| crystal | symmetry | system | theory | remark | result |
|---|---|---|---|---|---|
| Al1 Mn1 O3 | C2/c | (110) surface | ML-r2SCAN+U | - | surface formation energy 1.17 J/m² |
| La2 Ni2 Tm3 | C2/c | (001) surface | ML-DFT-PBEsol | - | WF 2.90 eV |
| Cl6 Sn1 V2 | R3m | - | ML-r2SCAN+rVV10 | - | incompressibility 20.5 GPa |
| F6 Ir1 Sr1 | R3̄ | - | ML-DFT-r2SCAN | - | hole mass 17.4 m_e |
| Al1 H3 N5 Sc5 | P1̄ | - | ML-r2SCAN+D4 | - | incompressibility 151 GPa |
| C1 Ir1 O3 | Pnma | - | ML-DFT-r2SCAN | - | electron band mass 2.9 m_e |
| Ca2TiGeO6 | Pmm2 | - | ML-DFT-r2SCAN | - | predicted energy gap 2.97 eV |
| crystalline Nb₃SbN₄ on top of amorphous HfO₂, with 4.5 interfacial O atoms per nm² | - | - | ML-DFT-r2SCAN | a learned potential made the glass; this method failed a lab check | EWF 4.84 eV |
| Ca21 Mg3 O8 Se2 Te14 | R3m | O-on-Te antisite defect (OTe), in the growth that favours it most | ML-r2SCAN with HSE06 band edges | further charges may be stable | formation energy for E_F in the middle of the band gap 1.45 eV |
| TlCu3O2 | R-3m | - | ML-r2SCAN+U and HSE06 | - | optical dielectric constant 6.14 |
| RuB2 on AlN(000-1) | - | - | ML-r2SCAN with HSE06 band edges | this method failed a lab check | Schottky barrier to the conduction band 1.79 eV |
| Bi₁₅Ge₈Hf₇₇ glass | - | - | ML-r2SCAN+rVV10 | a learned potential made the glass | dens. 13.08 g/cm^3 |
| Cd2 Mg2 Se1 Te3 | C2 | - | ML-HSE06+D3 | - | ΔH_f -0.83 eV per atom |
| Pm-3m CsAu(110) on Pnma SrIn2O4(101), fit 2 | - | - | ML-r2SCAN+rVV10 | this method failed a lab check | W_sep 0.95 J/m² |
| δ-NbN(100) on a K₂Te(111) substrate | - | - | ML-r2SCAN+rVV10 | this method failed a lab check | W_sep 0.39 J/m² |
| amorphous 64.1MgO–16Ta₂O₅–12.2Al₂O₃–7.7SiO₂ (mol%) | - | - | ML-DFT-HSE06 | a learned potential made the glass | predicted gap with tail states 5.10 eV |
| Pnma Co2Si(001) on P63/mmc BN(0001) | - | - | ML-r2SCAN+rVV10 with HSE06 band edges | this method failed a lab check | Schottky barrier to the conduction band 2.84 eV |
| Eu1 Hf3 O9 Tc2 | P6₃/mmc | - | ML-DFT-r2SCAN | - | bare plasma frequency ω_pl 0.72 eV |
| HgMo2Te4 | R-3m | Hg migration by the interstitial mechanism, path: the easiest | ML-r2SCAN+rVV10 on a learned potential's paths | - | E_mig 0.50 eV |
| Ag2MgGeSe2S2 | P21/c | - | ML-DFT-r2SCAN | - | G 13.5 GPa |
| LaPd5 on CdSe(000-1) | - | - | ML-DFT-r2SCAN | - | interfacial energy -0.33 J/m² |
| As1 Pd2 S4 | Fd3̄m | - | ML-DFT-r2SCAN | - | bare plasma frequency ω_pl 2.78 eV |
| Ba2 Be6 Ca1 O3 Zn3 | Amm2 | - | ML-DFT-r2SCAN | - | incompressibility 69 GPa |
| Hf₇₁B₂₀Ga₉ glass | - | - | ML-DFT-r2SCAN | a learned potential made the glass; the modulus is about 15% above a fully relaxed glass's | E-modulus 119 GPa |